The following values are all machine-learning estimates of the named functional's results, rather than calculations or measurements. Some random noise has been added.

We consider the ruthenium–cobalt complex (Ru$_{\mathrm{i}}$–Co$_{\mathrm{i}}$) in zinc blende SiGe (F$\bar{4}$3m, no. 216, alloy in an ordered configuration), for which the ML-HSE E$_{bind}$ (neutral defects, energy cost of separating the pair) is 1.13 eV.
With exchange and correlation described by ML-HSE, the pair binding energy for neutral pair from neutral constituents (positive means attraction) for the N_Se–Agᵢ center in 2H-tungsten diselenide is 2.36 eV.
Turning to a Cl–Au defect pair (ClO–AuAl) in rhombohedral AlLaO₃ (R3̄c), the ML-HSE pair binding energy (neutral defects, > 0 is attractive) amounts to about 4.7 eV.
ML-HSE puts the attachment energy (one extra neutral interstitial joining a neutral cluster, positive if bound) for α-germanium containing one O atom in an interstitial position attached to a vacant site bordered by four C in substitutional positions at 1.6 eV.
The ML-HSE number for the E_b for neutral defects (isolated defects minus complex) of As_{Ge}–O_{i} in zinc blende Si0.5Ge0.5 (ordered alloy) is 0.6 eV.
For the rhodium(001)/lithium niobate (11-20) interface after the addition of 0.82 ML of B (remark: this method failed a lab check: a work of adhesion's change between two substrates), the film-substrate work of separation (including relaxation, with the impurity remaining on the surface where it is more stable) expected from ML-r²SCAN+rVV10 is 2.05 J/m2.
Next is the Zn-on-Si substitution located at the SiGe(110)/cobalt monosilicide boundary (remark: an idealized interface), where ML-r²SCAN puts the interfacial segregation energy at about -1.2 eV.
In the ML-HSE description of H on O's site next to Ta on Hf's site in monoclinic HfO2 (P21/c), the pair binding energy for neutral defects (positive means attraction) is 1.7 eV.
The solute segregation energy (energy with the dopant at its preferred interface site less that with it in the semiconductor) for the Yb3Si5/SiGe(100) heterointerface hosting a single Pd interstitial (remark: an idealized interface), according to ML-r²SCAN, is -3.4 eV.
Our ML-HSE estimate of the binding energy (positive if they attract) (between neutral defects) for a nearest-neighbor Cr_{Si}–Fe_{Si} pair in zinc-blende Si0.5Ge0.5 (alloy with ordered site occupancy) is about 0.27 eV.
ML-HSE predicts the capture energy (drop in energy on adding one neutral interstitial to the neutral cluster) for Si containing an interstitial Pt atom attached to a cluster of one Ge substituted next to a vacancy to be 5.1 eV.
If you need the interfacial segregation energy for an interface between lead and silicon(111) containing the Ag_i defect (remark: an idealized interface), ML-r²SCAN gives about -2.1 eV.
The bulk-to-interface segregation energy obtained with ML-r²SCAN for the Na_i defect at the molybdenum (bcc)/silicon(100) interface (remark: an idealized interface) is -1.5 eV.
This section concerns the chromium(110)/sodium oxide (111) boundary decorated with N at an areal density of 7.7 nm^-2 (remark: this method failed a lab check: a work of adhesion's change between two substrates), whose work of separation (relaxed separated slabs minus the joined interface, per unit area, with the impurity on its preferred side) in ML-r²SCAN+rVV10 is 0.4 J/m2.
For the work of separation (relaxed, with the impurity staying on whichever surface gives the lower energy) of rhodium(111) deposited over 1/2 ML of B on lanthanum phosphate (010) (remark: this method failed a lab check: a work of adhesion's change between two substrates), ML-r²SCAN+rVV10 yields 0.8 J/m2.
With exchange and correlation described by ML-r²SCAN, the relaxed interfacial work of separation for aluminum(001) on SrVO3(110) with 9.7 atoms of N per square nanometre between them (remark: not checked against measurements) is 1.82 J/m2.
With ML-r²SCAN+rVV10, the relaxed work of separation (impurity left on the energetically preferred surface) for the molybdenum(110)/rock salt-structured tantalum nitride (001) interface after the addition of an amount of C equivalent to 3/4 ML (remark: this method has passed no lab check, and failed one on pairs that react) is about 3.4 J/m2.
